Surrogate-model predictions

| Compound | Theory | Interfacial work of separation [J m-2] |
|---|---|---|
| Au(100) deposited on TbAs(100) | ML-r2SCAN+rVV10 | 1.74 |